ML estimates for real and hypothetical materials

When orthorhombic AuPtRhY in Pmmm is calculated with ML-r2SCAN, the plasma frequency is 4.6 eV.
We ran ML-r2SCAN on rhombohedral Al2Ba2Te5 in R-3m (remark: without LO-TO splitting) and found that its highest zone-center phonon frequency is 394 cm-1.